Machine-learning estimates, not calculations

crystal & space group & system & method & remark & result \\
\hline
α-Al2O3 & - & Te_O-Y_Al pair & ML-predicted HSE06 & - & fixed-charge binding energy (q = +4) 1.16 eV \\
germanium & - & mobile interstitial Fe [+2] & ML-estimated r2SCAN & - & hopping barrier for long-range diffusion 0.42 eV \\
zinc-blende GaAs & - & 1NN complex of Si occupying one As site with substitutional Li on the Ga site & estimated HSE06 & - & binding energy with the Fermi level at the valence band's top 0.67 eV \\
monoclinic HfO2 & - & complex of Ta on the Hf site and substitutional Te on the O sublattice & ML-HSE06 & shallow levels aren't counted & thermodynamic +5/+3 level above the valence band 1.08 eV \\
bixbyite In2O3 & - & N_i defect next to Sc occupying one In site & ML-predicted HSE06 & - & binding energy with the Fermi level at mid-gap 0.39 eV \\
wurtzite AlN & - & complex of a single Sr atom replacing Al and a single Y atom replacing Al at nearest-neighbour separation & ML-HSE06 & shallow levels aren't counted & transition level for +2/+1 relative to the VBM 0.04 eV \\
rock-salt MgO & - & Te_O bound to a nearest-neighbour O vacancy in the +1 charge state & estimated r2SCAN & - & migration energy 4.15 eV \\
HfZrO4 & Pc & Si on Zr's site next to Zn on Zr's site, an ordered alloy & ML-estimated HSE06 & - & neutral-state association energy 1.04 eV \\
anatase TiO2 & - & substitutional C on the Ti sublattice paired with Fe on the Ti site & ML-HSE06 & - & binding energy associated with C_Ti(0) + Fe_Ti(-2) → C_Ti–Fe_Ti(-2) 0.37 eV \\
tungstenite (WS2) & P63/mmc & Si substituting for W next to Si replacing a W atom & ML-HSE06 & - & binding energy (attraction positive) for Si_W(-1) + Si_W(0) → Si_W–Si_W(-1) 0.39 eV \\
SiGe, ordered as zinc blende (the real alloy is random) & - & F on Ge's site next to interstitial N & ML-estimated HSE06 & - & energy lowering upon pairing, F_Ge(+1) + N_i(0) → F_Ge–N_i(+1) 2.41 eV \\
4H-SiC & - & Ge on C's site next to Mg on Si's site & ML-predicted HSE06 & shallow levels aren't counted & transition level above valence band (+1/0) 0.47 eV \\